Neural-network predictions (not calculations)

Within ML-DFT-r2SCAN, ScNb3 in Fm-3m, No. 225 is found to have a plasma frequency of 6.33 eV.
double perovskite Ba2LuReO6 was studied in ML-DFT-r2SCAN, where its formation energy per atom equals -2.93 eV per atom.